Rough figures, taken from calculations and perturbed at random

crystal & symmetry & system & functional & remark & result \\
\hline
HfO2 (hafnium(IV) oxide) & Pca21 & Ta substitutional on Hf next to a H interstitial defect & approximate hybrid DFT (HSE06) & - & association energy ((Ta_Hf–H_i)′′′ from Ta_Hf′′ + H_i′, > 0 is attractive) 0.35 eV \\
diamond cubic elemental silicon & Fd-3m & Pt on a lattice site next to a C interstitial defect & approximate hybrid DFT (HSE06) & Pt_Si–C_i can rearrange into a lower defect; at or just beyond a band edge in HSE06 & charge-state transition level (2-/-) under the CBM -0.26 eV \\
wurtzite gallium mononitride & - & Ca substitutional on Ga next to a Ca substitutional on Ga & approximate hybrid DFT (HSE06) & the host may rearrange around Ca_Ga–Ca_Ga(+1) & charge-state transition level (-/+) referenced to the VBM 0.5 eV \\
4H-carborundum & - & B substitutional on C next to a vanadium substitutional on Si & approximate hybrid DFT (HSE06) & - & association energy (Fermi energy at the valence band edge, > 0 is attractive) 0.11 eV \\
Al2O3 (aluminum(III) oxide) & C2/m & interstitial H diffusion, θ-phase, +1 charge state & approximate DFT (r2SCAN) & - & migration barrier along [0 1 0] 0.34 eV \\
zinc-blende GaAs & F-43m & Zn on Ga's site next to a vacancy of As & approximate hybrid DFT (HSE06) & the host may rearrange around Zn_Ga–v_As(-2); v_As can rearrange into a lower defect & association energy ((Zn_Ga–V_As)′′ from Zn_Ga′ + V_As′, > 0 is attractive) 0.4 eV \\
wurtzite aluminium nitride & P63mc & Be substitutional on Al next to a Ca substitutional on Al & approximate hybrid DFT (HSE06) & the host may rearrange around Be_Al–Ca_Al(+2) & association energy ((Be_Al–Ca_Al)^{••} from Be_Al^{×} + Ca_Al^{•} + h⁺, > 0 is attractive) 0.89 eV \\
HfZrO4 & Pc & N on O's site next to Ti on Hf's site, an ordered alloy & approximate hybrid DFT (HSE06) & - & association energy ((N_O–Ti_Hf)′′ from N_O′ + Ti_Hf′, > 0 is attractive) -0.29 eV \\